Approximate values: calculated results with some random noise added.

The approximate HSE value of the transition level below conduction band (+1/-1) for N<sub>P</sub>–S<sub>P</sub> in zinc-blende GaP (F-43m) (remark: the host may rearrange around N_P–S_P(-1)) is about 0.4 eV.
The approximate r2SCAN+rVV10 with HSE06 band edges data give the conduction offset (film less substrate) for an I4/mmm Ba<sub>2</sub>ZnN<sub>2</sub> (001)/Fm-3m KF (100) heterostructure as -0.35 eV.
The approximate HSE functional places the transition level above valence band (+2/-1) for N on O's site next to Si on Hf's site in monoclinic HfO2 (P21/c) at 2.1 eV.
Modelling the copper interstitial defect at the interface formed by GaAs on the (001) face of germanium (1.55×10¹⁴ per cm²) (remark: another sort of site lies lower) with approximate r²SCAN, one finds that the segregation energy (from the interior of GaAs) is about -0.3 eV.
We consider C<sub>O</sub>–Hf<sub>Ga</sub> in β-Ga<sub>2</sub>O<sub>3</sub> (C2/m) (remark: the host may rearrange around C_O–Hf_Ga(+2)), for which the approximate HSE transition level above valence band (+2/+1) is 1.9 eV.
